Machine-learning estimates, not calculations

According to ML-predicted r2SCAN+rVV10, the tetragonal NiF₂(101)/orthorhombic FeSe₂(101) interface has a work of separation (WoS) of 0.38 J/m2.
At the ML-predicted r2SCAN+rVV10 level, the CsCl-type YbIn(111)/trigonal La₂O₃(0001) interface (remark: this method failed a lab check: work of separation) shows a work of separation (WoS) of 0.92 J/m2.
According to ML-predicted r2SCAN+rVV10, the rhombohedral MoS₂(0001)/rhombohedral Th₃N₄(0001) interface has a work of separation (WoS) of 0.56 J/m2.
At the ML-predicted r2SCAN+rVV10 level, Pm-3m ScRh3(110) on P63/mmc Cr2AlC(0001) shows a work of separation (WoS) of 5.1 J/m2.
At the ML-predicted r2SCAN+rVV10 level, the orthorhombic TaVO₅(101)/tetragonal BaMoO₄(101) interface shows a work of separation (WoS) of 0.36 J/m2.
At the ML-predicted r2SCAN+rVV10 level, the hexagonal TaB₂(101̄1)/rhombohedral BaTiF₆(112̄0) interface (remark: this method failed a lab check: work of separation) shows a work of separation (WoS) of 0.48 J/m2.
According to ML-predicted r2SCAN+rVV10, Pnma NiGe(101) on C2/m Zn2V2O7(110) (remark: this method failed a lab check: work of separation) has a work of separation (WoS) of 1.23 J/m2.
At the ML-predicted r2SCAN+rVV10 level, the L21 Co₂FeAl(111)/antiperovskite Ti₃AlN(111) interface shows a work of separation (WoS) of 4.72 J/m2.
At the ML-predicted r2SCAN+rVV10 level, the trigonal Li₂ZrF₆(101̄0)/trigonal BaMg₂Bi₂(101̄1) interface shows a work of separation (WoS) of 0.39 J/m2.
At the ML-predicted r2SCAN+rVV10 level, the cubic BP(100)/tetragonal BAsO₄(100) interface shows a work of separation (WoS) of 2.47 J/m2.
According to ML-predicted r2SCAN+rVV10, the cubic Yb(100)/cubic GaP(100) interface (remark: this method failed a lab check: work of separation) has a work of separation (WoS) of 3.04 J/m2.
According to ML-predicted r2SCAN+rVV10, the hexagonal TiSe(101̄0)/rock-salt NdTe(100) interface has a work of separation (WoS) of 0.85 J/m2.
At the ML-predicted r2SCAN+rVV10 level, the tetragonal CuAl₂(211)/tetragonal TiAl(001) interface shows a work of separation (WoS) of 4.29 J/m2.
At the ML-predicted r2SCAN+rVV10 level, the hexagonal NbAu₂(112̄0)/rhombohedral Ni₃S₂(101̄1) interface shows a work of separation (WoS) of 2.35 J/m2.
At the ML-predicted r2SCAN+rVV10 level, the hexagonal HfB₂(101̄1)/β′-TaRu(101) interface shows a work of separation (WoS) of 5.19 J/m2.
According to ML-predicted r2SCAN+rVV10, the tetragonal Y₂Ge₂O₇(001)/trirutile MgSb₂O₆(001) interface has a work of separation (WoS) of 2.01 J/m2.
According to ML-predicted r2SCAN+rVV10, Pm-3m BaMoO3(100) on Pnma CaSnO3(010) (remark: this method failed a lab check: work of separation) has a work of separation (WoS) of 2.84 J/m2.
According to ML-predicted r2SCAN+rVV10, I-42d ZnSnAs2(101) on R-3m Al4C3(0001) has a work of separation (WoS) of 0.47 J/m2.
According to ML-predicted r2SCAN+rVV10, the tetragonal NbPd₃(001)/cubic ScNiBi(100) interface (remark: this method failed a lab check: work of separation) has a work of separation (WoS) of 3.12 J/m2.
According to ML-predicted r2SCAN+rVV10, the cubic LiZn(100)/fcc Ag(111) interface has a work of separation (WoS) of 1.83 J/m2.
At the ML-predicted r2SCAN+rVV10 level, Rh(001) on BiOCl(001) (matlockite structure) (remark: this method failed a lab check: a work of adhesion's change between two substrates) shows an interfacial cleavage energy of 0.78 J/m2.
At the ML-predicted r2SCAN+rVV10 level, the tetragonal Nb₃Si₂(110)/fcc Ag(110) interface shows a work of separation (WoS) of 2.72 J/m2.
According to ML-predicted r2SCAN+rVV10, Fd-3m C(111) on R-3m NaScO2(10-14) has a work of separation (WoS) of 0.81 J/m2.
According to ML-predicted r2SCAN+rVV10, the perovskite CaSnO₃(001)/cubic SrF₂(110) interface has a work of separation (WoS) of 1.04 J/m2.